Estimated by a model fitted to DFT

Crystal & Functional & Remark & Result \\
\hline
Au (110) (Fm$\bar{3}$m)/InGaO$_3$ (0001) (P6$_3$/mmc) interface & ML-r2SCAN+rVV10 & this method failed a lab check: work of separation & work of separation per unit area 1 J m⁻² \\
YIr$_2$ (100) (Fd$\bar{3}$m)/CaPtO$_3$ (110) (Cmcm) interface & ML-r2SCAN+rVV10 & this method failed a lab check: work of separation & work of separation per unit area 3.9 J m⁻² \\
C (111) (Fd$\bar{3}$m)/SrAu$_2$O$_4$ (110) (I4$_1$/a) interface & ML-r2SCAN+rVV10 & - & work of separation per unit area 2.8 J m⁻² \\
Cr (110) (Im$\bar{3}$m)/HfB$_{12}$ (110) (Fm$\bar{3}$m) interface & ML-r2SCAN+rVV10 & - & work of separation per unit area 5.3 J m⁻² \\
ZrMo$_2$ (111) (Fd$\bar{3}$m)/Ag (111) (Fm$\bar{3}$m) interface & ML-r2SCAN+rVV10 & - & work of separation per unit area 3 J m⁻² \\
Ti (0001) (P6$_3$/mmc)/AgAuF$_4$ (112) (I4/mcm) interface & ML-r2SCAN+rVV10 & this method failed a lab check: work of separation & work of separation per unit area 6.9 J m⁻² \\
P63/mmc Hf(0001) on P63/mcm Hf5Al3N(0001) & ML-r2SCAN+rVV10 & - & work of separation per unit area 4.2 J m⁻² \\
Zr$_2$Ni (110) (I4/mcm)/Cu$_2$O (111) (Pn$\bar{3}$m) interface & ML-r2SCAN+rVV10 & this method failed a lab check: work of separation & work of separation per unit area 4 J m⁻² \\
Tl (0001)/Al-ended LiAlO$_2$ (101) & ML-r2SCAN+rVV10 & this method failed a lab check: a work of adhesion's change between two substrates & interface separation energy 0.7 J m⁻² \\
Fm-3m VN(100) on P4/mmm FeNi(001) & ML-r2SCAN+rVV10 & - & work of separation per unit area 3.7 J m⁻² \\
Fe (100) (Im$\bar{3}$m)/NiSi (011) (Pnma) interface & ML-r2SCAN+rVV10 & - & work of separation per unit area 3.6 J m⁻² \\
I4/mmm NbPd3(112) on I4/mmm TiAl3(101) & ML-r2SCAN+rVV10 & - & work of separation per unit area 3.8 J m⁻² \\
CrB (010) (Cmcm)/AuSn (10$\bar{1}$1) (P6$_3$/mmc) interface & ML-r2SCAN+rVV10 & - & work of separation per unit area 3 J m⁻² \\
VB$_2$ (10$\bar{1}$1) (P6/mmm)/ZnSb (010) (Pbca) interface & ML-r2SCAN+rVV10 & this method failed a lab check: work of separation & work of separation per unit area 1.5 J m⁻² \\
Sb (0001)/CdF$_2$ (110) & ML-r2SCAN+rVV10 & this method failed a lab check: a work of adhesion's change between two substrates & interface separation energy 0.5 J m⁻² \\
Pb (111) (Fm$\bar{3}$m)/InAs (100) (F$\bar{4}$3m) interface & ML-r2SCAN+rVV10 & this method failed a lab check: work of separation & work of separation per unit area 0.8 J m⁻² \\
Fm-3m Cu(100) on Pnma Pd3B(010) & ML-r2SCAN+rVV10 & - & work of separation per unit area 3.1 J m⁻² \\
Pm-3m TlCl(100) on Cmcm Ta3N5(110) & ML-r2SCAN+rVV10 & - & work of separation per unit area 0.5 J m⁻² \\
P41212 SiO2(101) on F-43m ZnTe(111)A & ML-r2SCAN+rVV10 & - & work of separation per unit area 1.3 J m⁻² \\
Pnma Cr3C2(001) on P63/mmc Hf(0001) & ML-r2SCAN+rVV10 & - & work of separation per unit area 4.7 J m⁻² \\
NaLuS$_2$ (0001) (R$\bar{3}$m)/Sr$_2$TiO$_4$ (001) (I4/mmm) interface & ML-r2SCAN+rVV10 & - & work of separation per unit area 0.7 J m⁻² \\
Pt$_2$Si (112) (I4/mmm)/Hf (0001) (P6$_3$/mmc) interface & ML-r2SCAN+rVV10 & - & work of separation per unit area 4.7 J m⁻² \\
YbIn (100) (Pm$\bar{3}$m)/PrPt$_2$ (110) (Fd$\bar{3}$m) interface & ML-r2SCAN+rVV10 & - & work of separation per unit area 3 J m⁻² \\
Al (110) (Fm$\bar{3}$m)/PrH$_2$ (110) (Fm$\bar{3}$m) interface & ML-r2SCAN+rVV10 & - & work of separation per unit area 1.6 J m⁻² \\
TaC (100) (Fm$\bar{3}$m)/Al (110) (Fm$\bar{3}$m) interface & ML-r2SCAN+rVV10 & - & work of separation per unit area 1.7 J m⁻² \\
ZrPtGe (101) (Pnma)/Pd$_4$Se (100) (P$\bar{4}$2$_1$c) interface & ML-r2SCAN+rVV10 & - & work of separation per unit area 3.8 J m⁻² \\
Hf (0001)/B-ended MgB$_2$ (10$\bar{1}$4) & ML-r2SCAN+rVV10 & this method has passed no lab check, and failed one on pairs that react & interface separation energy 3.5 J m⁻² \\
ErSb (100) (Fm$\bar{3}$m)/InAs (100) (F$\bar{4}$3m) interface & ML-r2SCAN+rVV10 & this method failed a lab check: work of separation & work of separation per unit area 1.1 J m⁻² \\
MnAs (10$\bar{1}$0) (P6$_3$/mmc)/Tb$_2$O$_2$Te (103) (I4/mmm) interface & ML-r2SCAN+rVV10 & this method failed a lab check: work of separation & work of separation per unit area 0.9 J m⁻² \\
AuSn$_4$ (010) (Ccce)/Ta$_5$B$_6$ (010) (Cmmm) interface & ML-r2SCAN+rVV10 & - & work of separation per unit area 2.2 J m⁻² \\
Ni(111) on TiSi2(001) (C49 structure) & ML-r2SCAN+rVV10 & this method has passed no lab check, and failed one on pairs that react & interface separation energy 4.3 J m⁻² \\
Ni$_2$B (110) (I4/mcm)/Ni$_3$Ge (110) (Pm$\bar{3}$m) interface & ML-r2SCAN+rVV10 & - & work of separation per unit area 5.3 J m⁻² \\